# Neural-network predictions for real and hypothetical materials (not calculations)

ML-r2SCAN run on Fr₃Cs₂CaSnBr₉ [P31m, no. 157] finished: estimated energy gap = 3.45 eV
ML-r2SCAN with HSE06 band edges run on Si (110)–MgPd interface, with segregated Sc (remark: this method failed a lab check) finished: Schottky barrier to the conduction band = 0.47 eV
ML-r2SCAN run on Ta21Se4S3 [C2/m] finished: ħω_p = 2.18 eV
ML-r2SCAN run on KGaGe₂O₆ [C2/c, no. 15], (110) surface, from the bulk band edges finished: valence band maximum below the vacuum level = 7.40 eV
ML-r2SCAN run on Bi6UO12 [R-3] finished: shear modulus of elasticity = 27.4 GPa
ML-r2SCAN run on RaGa(CoO₃)F₂ [P6₃/m, no. 176] finished: CBM effective mass = 17.9 m0
ML-r2SCAN run on amorphous SiO2/HfO2 with an oxide layer of 50% C and 50% Ho (remark: a learned potential made the glass; this method failed a lab check; the HfO2 is largely crystalline) finished: Vth shift = -0.381 V
ML-r2SCAN run on K₆CdP₂Se [R3̄m, no. 166] finished: high-frequency dielectric constant ε∞ (r2SCAN) = 4.13
ML-r2SCAN run on Al₂Mo₂C₃ [C2/m, no. 12] finished: ρ(300 K) = 53 μΩ·cm
ML-HSE06 run on Hf₃Cu₂Zn₇ [R3̄m, no. 166] finished: estimated energy gap = 0.00 eV
ML-PBEsol run on ZrFe₃Si₂ [C2/m, no. 12] finished: ρ(300 K) = 115 μΩ·cm
an ML model of a learned potential run on amorphous S-Ge-Ga (20 at.% Ge and 7 at.% Ga, balance S) finished: dens. = 2.44 g/cm^3